Estimated by a model fitted to DFT

hexagonal gallium nitride, vanadium interstitial defect neighboring a beryllium interstitial defect by surrogate HSE06 hybrid DFT (remark: shallow levels aren't counted) => double donor level (2+/1+) above E_v 2.75 eV
crystalline InGaZnO4, with Ga and Zn ordered in rows, Zn on the Ga sublattice next to a single Be atom replacing In by surrogate HSE06 (remark: shallow levels aren't counted) => -1/-2 level, VBM-referenced 1.25 eV
CaF2 (Fm-3m), nearest-neighbor pair of an extra, interstitial chromium atom and arsenic at a fluorine site by surrogate HSE06 (remark: shallow levels aren't counted) => location of ε(+6/+5) above the valence band edge 1.67 eV
monoclinic ZrO2, P on the Zr sublattice next to Ta occupying one Zr site by ML-HSE06 (remark: shallow levels aren't counted) => transition level above valence band (+2/0) 4 eV
rutile SnO2, nearest-neighbor pair of a F interstitial and substitutional Al on the Sn sublattice by ML-predicted HSE06 (remark: shallow levels aren't counted) => ε(0/-1) referenced to the valence band edge 1.13 eV
w-AlN, interstitial Co next to interstitial Li by estimated HSE06 (remark: shallow levels aren't counted) => (+1/0) level measured from the valence band maximum 4.45 eV
zinc-blende SiGe, As substituting for Si next to N at a site normally held by Si, an ordered alloy by ML-estimated HSE06 (remark: shallow levels aren't counted) => position of the +2/+1 level above the VBM 0.06 eV
sphalerite (ZnS), complex of an extra O atom between lattice sites and an interstitial Cu atom at nearest-neighbour separation by ML-estimated HSE06 (remark: shallow levels aren't counted) => ε(+2/+1) referenced to the valence band edge 0.31 eV
bixbyite In2O3, Be interstitial paired with a Ni interstitial by ML-HSE06 (remark: shallow levels aren't counted) => energy of the +4/+3 transition above the valence band top 1.47 eV
silicon, Ag on Si's site next to interstitial O by ML-predicted HSE06 (remark: shallow levels aren't counted) => E(0/-1) − E_VBM 0.79 eV
α-quartz SiO2 (P3221), Cu_i defect in the first coordination shell of B substituting for Si by ML-predicted HSE06 (remark: shallow levels aren't counted) => ε(+1/0) − E_V 2.74 eV
polar orthorhombic HfO2, Si occupying one O site in the first coordination shell of F on the O sublattice by ML-predicted HSE06 (remark: shallow levels aren't counted) => thermodynamic charge transition level (+3/+1) from the valence band 2.75 eV
MgO (Fm-3m), Cl_O-In_Mg complex by ML-HSE06 (remark: shallow levels aren't counted) => thermodynamic charge transition level (+2/+1) from the valence band 5.37 eV
bulk 2H-MoS2, nearest-neighbor pair of a Sn_Mo substitution and Hf in place of one Mo atom by surrogate HSE06 (remark: shallow levels aren't counted) => location of ε(-1/-2) above the valence band edge 0.49 eV
wurtzite ZnO, nearest-neighbour configuration of one Sn atom in place of a host Zn atom and C on the Zn sublattice by ML-HSE06 (remark: shallow levels aren't counted) => +1/0 charge-state transition energy above the VBM 2.32 eV
θ-Al2O3, vacancy on the Al site next to the Al vacancy by ML-estimated HSE06 (remark: shallow levels aren't counted) => 0/-1 level, VBM-referenced 1.4 eV